Surrogate-model predictions

Crystal  Space group  Case  Theory  Result
IGZO  #10  substitutional tungsten on the gallium site adjacent to substitutional hafnium on the zinc site, an ordered alloy  ML-HSE06 hybrid DFT  binding energy ((Hf(Zn)–W(Ga)) (q = +3) from Hf(Zn) (q = +2) + W(Ga) (q = +1), isolated defects minus complex) -0.44 eV
zinc blende Si0.5Ge0.5  #216  substitutional antimony on the silicon site adjacent to substitutional nitrogen on the silicon site, an ordered alloy  ML-HSE06 hybrid DFT  binding energy (neutral pair from neutral constituents, isolated defects minus complex) 0.99 eV
zinc-blende CdTe  F-43m  As on Cd's site next to interstitial Li  ML-HSE06 hybrid DFT  binding energy (neutral pair from neutral constituents, isolated defects minus complex) 1.03 eV
α-quartz SiO2  P3221  Be on Si's site next to Ga on Si's site  ML-predicted HSE06 hybrid DFT  binding energy ((Be(Si)–Ga(Si)) (q = -2) from Be(Si) (q = -1) + Ga(Si) (q = -1), isolated defects minus complex) -0.25 eV
2H-tungsten disulfide  #194  interstitial vanadium atom adjacent to substitutional carbon on the tungsten site  estimated HSE06 hybrid DFT  binding energy ((C(W)–vanadium(i)) (q = 0) from C(W) (q = -1) + vanadium(i) (q = +1), isolated defects minus complex) 2.53 eV
monoclinic zirconia  #14  interstitial chromium atom adjacent to substitutional barium on the zirconium site  ML-HSE06 hybrid DFT  binding energy ((Ba(Zr)–Cr(i)) (q = -2) from Ba(Zr) (q = -2) + Cr(i) (q = 0), isolated defects minus complex) 0.39 eV
wurtzite GaN  P63mc  Cl on N's site next to In on Ga's site  estimated HSE06 hybrid DFT  binding energy ((Cl(N)–In(Ga)) (q = +2) from Cl(N) (q = +2) + In(Ga) (q = 0), isolated defects minus complex) -0.05 eV
gallium arsenide  -  substitutional manganese on the gallium site adjacent to an arsenic antisite on the gallium site  ML-predicted HSE06 hybrid DFT  binding energy ((As(Ga)–Mn(Ga)) (q = -1) from As(Ga) (q = 0) + Mn(Ga) (q = -1), isolated defects minus complex) 0.18 eV
zinc oxide  -  substitutional phosphorus on the zinc site adjacent to substitutional gallium on the zinc site  ML-estimated HSE06 hybrid DFT  binding energy ((Ga(Zn)–P(Zn)) (q = +4) from Ga(Zn) (q = +1) + P(Zn) (q = +3), isolated defects minus complex) -1.29 eV
cubic boron nitride  -  interstitial sodium atom adjacent to substitutional carbon on the boron site  ML-HSE06 hybrid DFT  binding energy ((C(B)–Na(i)) (q = 0) from C(B) (q = -1) + Na(i) (q = +1), isolated defects minus complex) 2.11 eV
gallium phosphide  -  interstitial hydrogen atom adjacent to substitutional copper on the gallium site  surrogate HSE06 hybrid DFT  binding energy ((Cu(Ga)–H(i)) (q = 0) from Cu(Ga) (q = -1) + H(i) (q = +1), isolated defects minus complex) 1.17 eV
bixbyite indium oxide  -  substitutional rhenium on the indium site adjacent to substitutional gallium on the indium site  ML-estimated HSE06 hybrid DFT  binding energy ((Ga(In)–Re(In)) (q = +1) from Ga(In) (q = 0) + Re(In) (q = +1), isolated defects minus complex) 0.1 eV
zinc-blende InP  F-43m  S on P's site next to interstitial Li  estimated HSE06 hybrid DFT  binding energy (neutral pair from neutral constituents, isolated defects minus complex) -0.44 eV
corundum (alumina)  -  substitutional phosphorus on the aluminum site adjacent to substitutional germanium on the aluminum site  ML-HSE06 hybrid DFT  binding energy ((Ge(Al)–P(Al)) (q = -5) from Ge(Al) (q = -1) + P(Al) (q = -4), isolated defects minus complex) 0.22 eV
monoclinic hafnium oxide  #14  substitutional calcium on the hafnium site adjacent to substitutional calcium on the hafnium site  ML-estimated HSE06 hybrid DFT  binding energy (E_F at the CBM, isolated defects minus complex) -0.78 eV
β-Ga2O3  C2/m  Hf on Ga's site next to P on O's site  ML-predicted HSE06 hybrid DFT  binding energy ((Hf(Ga)–P(O)) (q = +6) from Hf(Ga) (q = +1) + P(O) (q = +5), isolated defects minus complex) -1.9 eV
aluminum nitride  -  substitutional silicon on the nitrogen site adjacent to substitutional lithium on the aluminum site  ML-HSE06 hybrid DFT  binding energy ((Li(Al)–Si(N)) (q = -3) from Li(Al) (q = -2) + Si(N) (q = -1), isolated defects minus complex) -0.98 eV
germanium  -  lattice vacancy adjacent to substitutional bismuth  estimated HSE06 hybrid DFT  binding energy ((Bi(Ge)–V(Ge)) (q = -3) from Bi(Ge) (q = +1) + V(Ge) (q = -4), isolated defects minus complex) 1.75 eV
2H-molybdenum disulfide  #194  substitutional phosphorus on the sulfur site adjacent to substitutional sodium on the molybdenum site  ML-predicted HSE06 hybrid DFT  binding energy ((Na(Mo)–P(S)) (q = 0) from Na(Mo) (q = -1) + P(S) (q = -1) + 2 h⁺, isolated defects minus complex) 1.22 eV
disilicon dinitride oxide  #36  interstitial iron atom adjacent to substitutional zinc on the silicon site  ML-HSE06 hybrid DFT  binding energy (E_F at midgap, isolated defects minus complex) 2.31 eV
rhombohedral perovskite lanthanum aluminate  -  lanthanum vacancy adjacent to substitutional lithium on the lanthanum site  ML-HSE06 hybrid DFT  binding energy (E_F at the CBM, isolated defects minus complex) -0.67 eV
magnesium oxide  -  interstitial chlorine atom adjacent to substitutional scandium on the magnesium site  estimated HSE06 hybrid DFT  binding energy (neutral pair from neutral constituents, isolated defects minus complex) 2.78 eV
4H-silicon carbide  -  substitutional selenium on the silicon site adjacent to substitutional palladium on the silicon site  estimated HSE06 hybrid DFT  binding energy ((Pd(Si)–Se(Si)) (q = +1) from Pd(Si) (q = -1) + Se(Si) (q = +2), isolated defects minus complex) 1.03 eV
diamond cubic Si  Fd-3m  Ga on Si's site next to interstitial N  estimated HSE06 hybrid DFT  binding energy (neutral pair from neutral constituents, isolated defects minus complex) 1.43 eV
antiferrodistortive strontium titanate  -  substitutional lanthanum on the strontium site adjacent to substitutional carbon on the oxygen site  estimated HSE06 hybrid DFT  binding energy (neutral pair from neutral constituents, isolated defects minus complex) 0.75 eV
A-lanthanum oxide  -  substitutional yttrium on the lanthanum site adjacent to substitutional tantalum on the lanthanum site  ML-HSE06 hybrid DFT  binding energy (neutral pair from neutral constituents, isolated defects minus complex) 0.17 eV
ordered Hf0.5Zr0.5O2  #7  interstitial lithium atom adjacent to substitutional tungsten on the hafnium site, an ordered alloy  ML-predicted HSE06 hybrid DFT  binding energy ((W(Hf)–Li(i)) (q = -1) from W(Hf) (q = -2) + Li(i) (q = +1), isolated defects minus complex) 0.76 eV
cubic diamond (carbon)  -  substitutional oxygen adjacent to substitutional fluorine  ML-HSE06 hybrid DFT  binding energy ((F(C)–O(C)) (q = +2) from F(C) (q = +1) + O(C) (q = +1), isolated defects minus complex) 4.48 eV
ceria (CeO2)  -  interstitial nickel atom adjacent to an interstitial copper atom  ML-HSE06 hybrid DFT  binding energy ((Cu(i)–Ni(i)) (q = +5) from Cu(i) (q = +2) + Ni(i) (q = +3), isolated defects minus complex) -0.51 eV
rutile germanium dioxide  -  substitutional titanium on the germanium site adjacent to substitutional silicon on the germanium site  ML-estimated HSE06 hybrid DFT  binding energy (E_F at the VBM, isolated defects minus complex) 0.03 eV
rutile titanium dioxide  -  interstitial fluorine atom adjacent to substitutional indium on the titanium site  estimated HSE06 hybrid DFT  binding energy (Fermi level at the host's own trapped hole's level, isolated defects minus complex) 0.47 eV
bromellite (beryllium oxide)  -  substitutional tungsten on the beryllium site adjacent to substitutional lanthanum on the beryllium site  ML-HSE06 hybrid DFT  binding energy (neutral pair from neutral constituents, isolated defects minus complex) 1.89 eV